Task: estimate the ML-r2SCAN meta-GGA result for the (1 0 0) face of tetragonal Ca2LaSnN (space group P4/mmm, No. 123).
Answer: workfunction 1.97 eV